Ca2SnC6O6N6 (space group R-3), tin–carbon anti-site defect pair, charge: 0
functional: ML-r²SCAN
energy required to interchange two atoms on nearby lattice sites: 3.15 eV

Fe2CuO4 (space group P4/ncc), iron–copper anti-site defect pair, charge: 0
functional: ML-r²SCAN
energy required to interchange two atoms on nearby lattice sites: 1.00 eV

TcBi2 (space group P6422), bismuth–technetium anti-site defect pair, charge: 0
functional: ML-r²SCAN
energy required to interchange two atoms on nearby lattice sites: 2.71 eV

CaHfNbIr2 (space group I-4m2), niobium–iridium anti-site defect pair, charge: 0
functional: ML-r²SCAN
energy required to interchange two atoms on nearby lattice sites: 1.78 eV

AuInTe2 (space group R-3m), indium–gold anti-site defect pair, charge: 0
functional: ML-r²SCAN
energy required to interchange two atoms on nearby lattice sites: 0.74 eV

LaPdAl3 (space group I4mm), aluminum–palladium anti-site defect pair, charge: 0
functional: ML-r²SCAN
energy required to interchange two atoms on nearby lattice sites: 0.19 eV

Zr3Cu4Al4 (space group Immm), Cu and Al on each other's sites, charge: 0
functional: ML-r²SCAN
energy required to interchange two atoms on nearby lattice sites: 0.61 eV

AgAlSe2 (space group I-42d), silver–aluminum anti-site defect pair, charge: 0
functional: ML-r²SCAN
energy required to interchange two atoms on nearby lattice sites: 1.79 eV

MoO2 (space group P42/mnm), oxygen–molybdenum anti-site defect pair, charge: 0
functional: ML-r²SCAN+U
energy required to interchange two atoms on nearby lattice sites: 11.14 eV

Na2BeSiSe4 (space group Pc), selenium–beryllium anti-site defect pair, charge: 0
functional: ML-r²SCAN
energy required to interchange two atoms on nearby lattice sites: 3.57 eV

Ca2LaZn4Bi4 (space group Immm), bismuth–zinc anti-site defect pair, charge: 0
functional: ML-r²SCAN
energy required to interchange two atoms on nearby lattice sites: 1.12 eV

YGeTe3 (space group P-31m), germanium–tellurium anti-site defect pair, charge: 0
functional: ML-r²SCAN+rVV10
energy required to interchange two atoms on nearby lattice sites: 2.97 eV

Ti4C3O (space group R-3m), carbon–oxygen anti-site defect pair, charge: 0
functional: ML-r²SCAN
energy required to interchange two atoms on nearby lattice sites: -0.22 eV

La2Mo2O7 (space group Pnnm), lanthanum–molybdenum anti-site defect pair, charge: 0
functional: ML-r²SCAN+U
energy required to interchange two atoms on nearby lattice sites: 3.72 eV

PtS2 (space group P-3m1), platinum–sulfur anti-site defect pair, charge: 0
functional: ML-r²SCAN+rVV10
energy required to interchange two atoms on nearby lattice sites: 3.56 eV

P2Cu4O9 (space group Pbam), phosphorus–copper anti-site defect pair, charge: 0
functional: ML-r²SCAN
energy required to interchange two atoms on nearby lattice sites: 3.99 eV

La3Ni2Sb3O14 (space group R-3m), lanthanum–nickel anti-site defect pair, charge: 0
functional: ML-r²SCAN+U
energy required to interchange two atoms on nearby lattice sites: 2.86 eV

La3CoRu (space group Pmmm), La and Ru on each other's sites, charge: 0
functional: ML-r²SCAN
energy required to interchange two atoms on nearby lattice sites: 2.76 eV

ScPdSb (space group F-43m), antimony–scandium anti-site defect pair, charge: 0
functional: ML-r²SCAN
energy required to interchange two atoms on nearby lattice sites: 5.50 eV

Zr2CuSi (space group P21/c), silicon–copper anti-site defect pair, charge: 0
functional: ML-r²SCAN
energy required to interchange two atoms on nearby lattice sites: 0.82 eV

Cd2SiO4 (space group Pnma), Si and Cd on each other's sites, charge: 0
functional: ML-r²SCAN
energy required to interchange two atoms on nearby lattice sites: 4.51 eV

MnS2 (space group Pa-3), sulfur–manganese anti-site defect pair, charge: 0
functional: ML-r²SCAN
energy required to interchange two atoms on nearby lattice sites: 4.37 eV

Pd2Hg3 (space group I4/mmm), Pd and Hg on each other's sites, charge: 0
functional: ML-r²SCAN
energy required to interchange two atoms on nearby lattice sites: 0.74 eV

TaAs (space group P-6m2), As and Ta on each other's sites, charge: 0
functional: ML-r²SCAN
energy required to interchange two atoms on nearby lattice sites: 7.25 eV

TiInAu2O4 (space group Pna21), gold–titanium anti-site defect pair, charge: 0
functional: ML-r²SCAN
energy required to interchange two atoms on nearby lattice sites: 3.42 eV

BaNiSnGe2 (space group I4mm), germanium–tin anti-site defect pair, charge: 0
functional: ML-r²SCAN
energy required to interchange two atoms on nearby lattice sites: 0.11 eV

Li3MgSi4 (space group Pbcm), lithium–magnesium anti-site defect pair, charge: 0
functional: ML-r²SCAN
energy required to interchange two atoms on nearby lattice sites: 0.14 eV

langasite-type Ba3Ga3TaSi2O14, gallium–silicon anti-site defect pair, charge: 0
functional: ML-r²SCAN
energy required to interchange two atoms on nearby lattice sites: 0.99 eV

Co2NiZnIn4 (space group R-3m), Zn and Ni on each other's sites, charge: 0
functional: ML-r²SCAN
energy required to interchange two atoms on nearby lattice sites: 0.29 eV

Hf4Al2GeBiPd4 (space group C2), Bi and Pd on each other's sites, charge: 0
functional: ML-r²SCAN
energy required to interchange two atoms on nearby lattice sites: 2.14 eV

In2PAs (space group I-42d), arsenic–phosphorus anti-site defect pair, charge: 0
functional: ML-r²SCAN+rVV10
energy required to interchange two atoms on nearby lattice sites: 0.06 eV

Sc5Rh2Ir4 (space group Pbam), iridium–rhodium anti-site defect pair, charge: 0
functional: ML-r²SCAN
energy required to interchange two atoms on nearby lattice sites: 0.03 eV